# A fitted model's guesses for known or invented materials (not first-principles results)

## amorphous SiO2–Bi2O3 (75 mol% SiO2, 25 mol% Bi2O3)
ML-r²SCAN results
remark: a learned potential made the glass
total dielectric constant (electronic + ionic): 10

## amorphous Ti59Ge20As16Sb5 (at.%)
ML-r²SCAN results
remark: a learned potential made the glass
total dielectric constant (electronic + ionic): 18

## amorphous SrO–TiO2 (75 mol% SrO, 25 mol% TiO2)
ML-r²SCAN results
remark: a learned potential made the glass
total dielectric constant (electronic + ionic): 14

## amorphous Al82Ge18 oxide
ML-r²SCAN results
remark: a learned potential made the glass
total dielectric constant (electronic + ionic): 9

## amorphous Al2O3–P2O5–SiO2 (42.3 mol% Al2O3, 20.3 mol% P2O5, 37.4 mol% SiO2)
ML-r²SCAN results
remark: a learned potential made the glass
total dielectric constant (electronic + ionic): 5.3

## amorphous Si0.9La0.1O0.78N0.78
ML-r²SCAN results
remark: a learned potential made the glass
total dielectric constant (electronic + ionic): 8

## amorphous Nb2O5–GeO2–B2O3 (28.8 mol% Nb2O5, 48.5 mol% GeO2, 22.7 mol% B2O3)
ML-r²SCAN results
remark: a learned potential made the glass
total dielectric constant (electronic + ionic): 9

## amorphous BaO–Ta2O5–Al2O3 (61.1 mol% BaO, 20.1 mol% Ta2O5, 18.8 mol% Al2O3)
ML-r²SCAN results
remark: a learned potential made the glass
total dielectric constant (electronic + ionic): 13

## amorphous Y88Mg6Zr6 oxynitride with 28% N
ML-r²SCAN results
remark: a learned potential made the glass
total dielectric constant (electronic + ionic): 20

## amorphous Ta2O5–Al2O3 (67 mol% Ta2O5, 33 mol% Al2O3)
ML-r²SCAN results
remark: a learned potential made the glass
total dielectric constant (electronic + ionic): 14

## amorphous Al67Ge33 oxynitride with 77% N
ML-r²SCAN results
remark: a learned potential made the glass
total dielectric constant (electronic + ionic): 10

## amorphous In2O3–Ta2O5–WO3 (59.8 mol% In2O3, 18.7 mol% Ta2O5, 21.4 mol% WO3)
ML-r²SCAN results
remark: a learned potential made the glass
total dielectric constant (electronic + ionic): 18

## amorphous Sb22Ag9Ge7In62
ML-r²SCAN results
remark: a learned potential made the glass
total dielectric constant (electronic + ionic): 29

## amorphous TiO2–Ta2O5–ZrO2 (57.1 mol% TiO2, 24.2 mol% Ta2O5, 18.6 mol% ZrO2)
ML-r²SCAN results
remark: a learned potential made the glass
total dielectric constant (electronic + ionic): 24

## amorphous Ag93Ge7 (at.%)
ML-r²SCAN results
remark: a learned potential made the glass
total dielectric constant (electronic + ionic): 18

## amorphous La49S39Zn12 oxide
ML-r²SCAN results
remark: a learned potential made the glass
total dielectric constant (electronic + ionic): 14

## amorphous Zn90Te10 oxide
ML-r²SCAN results
remark: a learned potential made the glass
total dielectric constant (electronic + ionic): 13

## amorphous As18Sb19Te63 (at.%)
ML-r²SCAN results
remark: a learned potential made the glass
total dielectric constant (electronic + ionic): 37

## amorphous Ga25Ge16As28Se31 (at.%)
ML-r²SCAN results
remark: a learned potential made the glass
total dielectric constant (electronic + ionic): 16

## amorphous La0.55Si0.45O1.01N0.48
ML-r²SCAN results
remark: a learned potential made the glass
total dielectric constant (electronic + ionic): 19

## amorphous Ti54Fe46 oxide
ML-r²SCAN results
remark: a learned potential made the glass
total dielectric constant (electronic + ionic): 24

## amorphous Al56Hf27La17 oxide
ML-r²SCAN results
remark: a learned potential made the glass
total dielectric constant (electronic + ionic): 14

## amorphous Ga29Ge2Se69
ML-r²SCAN results
remark: a learned potential made the glass
total dielectric constant (electronic + ionic): 11

## amorphous Sb16Se63P21
ML-r²SCAN results
remark: a learned potential made the glass
total dielectric constant (electronic + ionic): 16